Estimated by a model fitted to DFT

formula & symmetry & case & method & binding energy (Fermi level at the conduction band minimum, energy cost of separating the pair) [eV] \\
\hline
monoclinic hafnium oxide & #14 & Sc$_{Hf}$-Te$_{O}$ associate & ML-estimated DFT-HSE06 & 0.23 \\